Estimates, from a fitted model

For each compound: ML-estimated hardness [GPa]; ML-estimated thermal conductivity [W/(m K)]; ML-estimated highest zone-centre phonon frequency [cm⁻¹]; ML-estimated bulk modulus [GPa]; ML-estimated Debye temperature [K]
Li8Cu2Ge3 = 3.24, 28.1, 446, 44.4, 400
V7Co6 = 6.7, 19.9, 293, 205, 440
DyFeCoO = 7.1, 4.79, 457, 132, 330
Cr0.48Ni0.52 = 2.39, 44.7, 261, 190, 530
CuCoS2 = 3.14, 7.5, 408, 98, 330
Rb2Ta12In3Se24S2 = 3.48, 0.96, 338, 61, 180
Zr0.51V0.49N = 19.7, 13.9, 615, 243, 630
GeNbN3 = 12.4, 13.3, 925, 132, 500